Machine-learned estimates follow: all values approximate what the named method would give, and none is a calculation or measurement. Some random noise has been added.

If ML-DFT-HSE06 is used for a vanadium interstitial complexed with a W interstitial in diamond cubic silicon, the resulting binding energy of the complex (energy cost of separating the pair) for neutral defects is 0.66 eV.
The ML-DFT-HSE06 data give the stepwise interstitial binding energy for the complex formed when a single niobium interstitial joins a monovacancy with one Te substituted in its first shell in Ge (remark: all defects neutral) as 2.3 eV.
The ML-DFT-HSE06 result for the E_bind for neutral defects (energy cost of separating the pair) of a C–Co defect pair (CO–CoHf) in hafnon (hafnium orthosilicate) is 3.03 eV.
The ML-DFT-HSE06 number for the binding energy (positive if they attract) (between neutral defects) of a molybdenum–hafnium defect pair (Mo_Si–Hf_i) in diamond cubic elemental silicon (Fd-3m, cubic) is 2.26 eV.
With the ML-DFT-r2SCAN functional, the relaxed interfacial work of separation for Pd(111) deposited over 1.3e15 atoms/cm² of titanium on RuO$_2$(110) (rutile type) (remark: not checked against measurements) works out to about 3.5 J m⁻².
Question: For selenium at a site normally held by Si at the interface of Si(110) with an overlayer of Ca$_5$Ge$_3$ (remark: an idealized interface), what is the interface segregation energy (lowest-energy interface site minus semiconductor bulk site) in ML-DFT-r2SCAN? Answer: about -2.8 eV.
[ML-DFT-r2SCAN] The best-site segregation energy (interface minus semiconductor interior) for an interstitial tantalum atom located at the Si(111)/W boundary (remark: an idealized interface) is -2.2 eV.
Result for the Re(0001)/ZrO$_2$($\bar{1}$11) (baddeleyite structure) interface with 4.5 fluorine atoms per square nanometre (remark: this method failed a lab check: a work of adhesion's change between two substrates), ML-r2SCAN+rVV10 level, relaxed separation work (lower of the values for leaving the impurity on the film or on the substrate): about 1.5 J m⁻².
The ML-DFT-HSE06 number for the incremental interstitial binding energy of a vacancy whose nearest neighbours include three Te in Ge after capturing the Cr_i defect (remark: all defects neutral) is 1.5 eV.
Note that the ML-DFT-r2SCAN relaxed adhesion energy (work per area to split the interface, minimized over which surface keeps the impurity) for HfO$_2$(001) (tetragonal zirconia structure) coated with Cd(0001), with 3.4 carbon atoms per square nanometre at the boundary (remark: not checked against measurements) is 0.0 J m⁻².
For a defect pair of substitutional Mg on the Al site and substitutional Bi on the As site in zincblende aluminum arsenide (F4̄3m), we find the ML-DFT-HSE06 binding energy (positive if they attract) (between neutral defects) to be 0.4 eV.
For the hydrogen interstitial located at the Si(001)/NiZn boundary (remark: an idealized interface), the minimum segregation energy (interface minus semiconductor interior, at the most favourable site) expected from ML-DFT-r2SCAN is -0.88 eV.
Question: For monolayer WSe$_2$ containing hydrogen on the Se sublattice and the Mo_W substitutional defect as nearest neighbours, what is the binding energy (neutral pair relative to its separate neutral parts, positive if bound) in ML-DFT-HSE06? Answer: 0.59 eV.
Property: binding energy of the complex (energy cost of separating the pair) for neutral defects; system: the Ni(Si)–B(Ge) center in zinc-blende Si0.5Ge0.5 (ordered alloy); ML-DFT-HSE06 value: about -0.15 eV.
Next is LaPO$_4$(010) (monazite type) covered first with an amount of magnesium equivalent to 1/3 ML and then with Rh(111) (remark: this method failed a lab check: a work of adhesion's change between two substrates), where ML-r2SCAN+rVV10 puts the relaxed separation work at about 1.34 J m⁻².
The binding energy (positive if they attract) (between neutral defects) that ML-DFT-HSE06 assigns to a Co interstitial defect paired with a substitutional Sr atom in diamond cubic silicon is 2.7 eV.
Turning to an interstitial zirconium atom placed at the TaGe$_2$ (CrSi2 type)-on-Si(001) interface (remark: an idealized interface), the ML-DFT-r2SCAN segregation energy per dopant atom amounts to about -1.4 eV.
